- monoclinic intermetallic HfAg9 (space group C2/m, #12): ML-DFT-r2SCAN E_form 0.04 eV atom⁻¹